Estimates from a network trained on simulations.

crystal, symmetry, case, functional, remark, result
Al3AsTe3, Pmm2, (100) surface, ML-r2SCAN+rVV10, -, γ_surf 0.6 J m⁻²
FeZnSb₆, "C2/m, monoclinic", -, ML-r2SCAN+rVV10, -, free-carrier plasma frequency 1.3 eV
"glassy Al–Nb–Sr–O (20.6 at.% Al, 9.8 at.% Nb, 7.1 at.% Sr and 62.5 at.% O)", -, -, ML-r2SCAN, a learned potential made the glass, static dielectric constant 12
"In₀.₃₁₂₅Al₀.₅Ga₀.₁₈₇₅As/InAs₀.₂₅P₀.₇₅ heterostructure, coherently strained to (001)-oriented AlAs₀.₆₈₇₅Sb₀.₃₁₂₅", -, -, ML-HSE06 with spin–orbit coupling, this method failed a lab check, VBO (In₀.₃₁₂₅Al₀.₅Ga₀.₁₈₇₅As relative to InAs₀.₂₅P₀.₇₅) 0.0 eV
C₉H₁₁NO₄S, "P2₁, monoclinic", -, ML-r2SCAN+rVV10, -, ΔEf -0.3 eV per atom
ordered Ga₀.₂In₀.₈Cl, "Immm, orthorhombic", -, ML-HSE06, -, ΔEf -0.9 eV per atom
amorphous Ge57Sb14Si5Se24, -, -, ML-r2SCAN, a learned potential made the glass, static dielectric constant 23
Cr₃Si, "Pm3̄m, cubic", "paired Si-on-Cr and Cr-on-Si antisites, charge: 0", ML-r2SCAN, -, formation energy of a close antisite pair 1.9 eV